Surrogate-model predictions

crystal; method; remark; result
hexagonal InGaO₃(0001) with a rhombohedral Sr₃V₂O₈(0001) overlayer; estimated r2SCAN+rVV10; -; work of interfacial separation 0.6 J m⁻²
tetragonal ZrO₂(001) with an orthorhombic NiSb₂(110) overlayer; estimated r2SCAN+rVV10; this method failed a lab check: work of separation; work of interfacial separation 0.76 J m⁻²
Pbca PdSe2(001) on P42/mnm GeO2(100); estimated r2SCAN+rVV10; -; work of interfacial separation 0.26 J m⁻²
Cu3Au(111) on NaF(110) (rock salt structure); estimated r2SCAN+rVV10; this method failed a lab check: a work of adhesion's change between two substrates; work of separation (WoS) 0.58 J m⁻²
orthorhombic Ca₂Ge(001) with a cubic CdF₂(111) overlayer; estimated r2SCAN+rVV10; -; work of interfacial separation 1.68 J m⁻²
cubic BP(100) with a tetragonal K₂PtCl₄(001) overlayer; estimated r2SCAN+rVV10; -; work of interfacial separation 0.32 J m⁻²
orthorhombic W₂C(010) with a cubic HoHg(110) overlayer; estimated r2SCAN+rVV10; -; work of interfacial separation 3.62 J m⁻²
hexagonal Tc(0001) with a cubic Rh(100) overlayer; estimated r2SCAN+rVV10; -; work of interfacial separation 5.36 J m⁻²
orthorhombic BaAu₂P₄(001) with a cubic RhSi(110) overlayer; estimated r2SCAN+rVV10; this method failed a lab check: work of separation; work of interfacial separation 1.78 J m⁻²
orthorhombic ThSe₂(100) with a cubic BP(100) overlayer; estimated r2SCAN+rVV10; -; work of interfacial separation 1.75 J m⁻²
Na(110) on B-ended Mo2B(001) (CuAl2 structure); estimated r2SCAN+rVV10; this method has passed no lab check, and failed one on pairs that react; work of separation (WoS) 1.63 J m⁻²
orthorhombic AlInN₂(010) [wurtzite (10-10)] with a monoclinic HfO₂(10-1) overlayer; estimated r2SCAN+rVV10; -; work of interfacial separation 2.14 J m⁻²
tetragonal ZnSnSb₂(110) with an orthorhombic Ir₂Si(010) overlayer; estimated r2SCAN+rVV10; this method failed a lab check: work of separation; work of interfacial separation 2.01 J m⁻²
monoclinic ZrS₃(001) with a cubic YNiBi(110) overlayer; estimated r2SCAN+rVV10; -; work of interfacial separation 1.1 J m⁻²
monoclinic Nb₂Se(100) with a tetragonal TaRu(101) overlayer; estimated r2SCAN+rVV10; -; work of interfacial separation 2.88 J m⁻²
rhombohedral La₄Ti₃O₁₂(0001) with a rhombohedral Sr₃P₂O₈(0001) overlayer; estimated r2SCAN+rVV10; -; work of interfacial separation 1.66 J m⁻²
orthorhombic Sr₂Sn(001) with a tetragonal MnPt(110) overlayer; estimated r2SCAN+rVV10; this method failed a lab check: work of separation; work of interfacial separation 1.93 J m⁻²
tetragonal Zr₂Si(101) with a tetragonal CuAu(110) overlayer; estimated r2SCAN+rVV10; -; work of interfacial separation 3.38 J m⁻²
P3121 IrGe4(10-11) on P-4m2 InGaAs2(100) [zincblende (110)]; estimated r2SCAN+rVV10; this method failed a lab check: work of separation; work of interfacial separation 0.99 J m⁻²
Fm-3m Co(111) on P-4m2 AlInAs2(100) [zincblende (110)]; estimated r2SCAN+rVV10; this method failed a lab check: work of separation; work of interfacial separation 2.08 J m⁻²
orthorhombic Bi₂SiO₅(110) with a tetragonal MnPd(110) overlayer; estimated r2SCAN+rVV10; this method failed a lab check: work of separation; work of interfacial separation 1.44 J m⁻²
Fd-3m YPt2(110) on P4/nmm ZrSiS(001); estimated r2SCAN+rVV10; -; work of interfacial separation 1.32 J m⁻²
tetragonal NbIr(110) with a cubic Cr(100) overlayer; estimated r2SCAN+rVV10; -; work of interfacial separation 4.27 J m⁻²
rhombohedral BiFeO₃(11-20) with a hexagonal MoP(0001) overlayer; estimated r2SCAN+rVV10; this method failed a lab check: work of separation; work of interfacial separation 3.44 J m⁻²